Machine-learning estimates, not calculations

Im-3m Ir3Ge7(100) on I4/mmm Y2BiO2(001) | ML-r2SCAN+rVV10 | separation work: 2.83 J m⁻²